These calculated values have been blurred a little, so none is exact.

Based on approximate r²SCAN, the upper-bound migration barrier for 3D percolation for Ge migration by the interstitial mechanism in Ga2O3 (C2/m, β-phase, charge +2) is estimated at about 1.79 eV.
For chromium hopping between interstitial positions in monoclinic ZrO2 (+3 charge state, unpaired electrons: 3), we find the approximate r²SCAN upper-bound migration barrier for 3D percolation to be about 3.3 eV.
Here the upper-bound migration barrier for 3D percolation for aluminum hopping between interstitial positions in rutile TiO2 (+3 charge state) is given by approximate r²SCAN as 1.69 eV.
Method: approximate r²SCAN; property: upper-bound migration barrier for 3D percolation; structure: P migration by the interstitial mechanism in Si2N2O (Cmc21, orthorhombic, charge -1); value: about 2.97 eV.
When diffusion of the N_O-V_O complex in monoclinic HfO2 (-1 charge state) is treated with approximate r²SCAN, the upper bound on the migration barrier in the (1 0 0) plane is 3.3 eV.
At the approximate r²SCAN level, the upper-bound migration barrier for 3D percolation for diffusion of the Al_Ga-V_Ga complex in wurtzite GaN (-3 charge state) is 2.2 eV.
Within approximate r²SCAN, the upper-bound migration barrier for 3D percolation for diffusion of the Se_S-V_S complex in bulk 2H-MoS2 (neutral) (remark: At the highest saddle the closed shell isn't the lowest electronic state; If the spin changes on the way, to 2 unpaired electrons, the barrier in r2SCAN could be as low as 2.49 eV; If the spin changes on the way, to 2 unpaired electrons, the barrier in HSE06 could be as low as 2.41 eV) comes to about 4.97 eV.
Question: For diffusion of the S_O-V_O complex in θ-Al2O3 (+2 charge state), what is the upper bound on the migration barrier in the (1 0 0) plane in approximate r²SCAN? Answer: about 3.11 eV.
Going by approximate r²SCAN, the upper bound on the migration barrier in the (2 0 -1) plane for sodium hopping between interstitial positions in β-Ga2O3 (+1 charge state) should be 1.83 eV.
According to approximate r²SCAN, the upper-bound migration barrier for 3D percolation for diffusion of the In_Zn-V_Zn complex in wurtzite ZnO (-1 charge state) equals 1.3 eV.
